Compound & Functional & Remark & Φ$_{Bn}$ [eV] \\
\hline
interface between Pd and ZnO(000$\bar{1}$) & ML-r²SCAN with HSE06 band edges & this method failed a lab check & 0.64 \\
interface between ScGa and Si(111) & ML-r²SCAN with HSE06 band edges & this method failed a lab check & 0.26 \\
interface between TiIr$_3$ and Si(110), with interfacial S & ML-r²SCAN with HSE06 band edges & this method failed a lab check & 0.50 \\
interface between YIr$_2$ and F-terminated diamond(110) & ML-r²SCAN with HSE06 band edges & this method failed a lab check & 0.88 \\